Estimated by a model fitted to DFT

We ran surrogate r2SCAN+rVV10 on a P63/mmc TiSe (10-10)/Fmmm Cs2P3 (001) junction (remark: this method failed a lab check: work of separation) and found that its ideal work of separation (W_sep) is 0.27 J/m^2.
When a Cmcm ScGe (111)/P4/mmm MnPd (110) junction is calculated with surrogate r2SCAN+rVV10, the ideal work of separation (W_sep) is 2.65 J/m^2.
We ran surrogate r2SCAN+rVV10 on a F-43m CuCl (111)A/F-43m AlP (111)A junction and found that its ideal work of separation (W_sep) is 1.27 J/m^2.
We ran surrogate r2SCAN+rVV10 on a Fd-3m HfW2 (100)/R-3m Y2C (0001) junction and found that its ideal work of separation (W_sep) is 2.81 J/m^2.
When a Pm-3m YAg (111)/Pm-3m TmTl (111) junction is calculated with surrogate r2SCAN+rVV10, the ideal work of separation (W_sep) is 2.65 J/m^2.
We ran surrogate r2SCAN+rVV10 on a P6/mmm SrPd5 (0001)/I4/mmm TiAl3 (001) junction and found that its ideal work of separation (W_sep) is 5.09 J/m^2.
When a P4/mmm BaNb4O6 (001)/Pnma FeB (110) junction is calculated with surrogate r2SCAN+rVV10, the ideal work of separation (W_sep) is 1.6 J/m^2.
We ran surrogate r2SCAN+rVV10 on an I41md TaAs (001)/P212121 BaGeO3 (001) junction (remark: this method failed a lab check: work of separation) and found that its ideal work of separation (W_sep) is 1.13 J/m^2.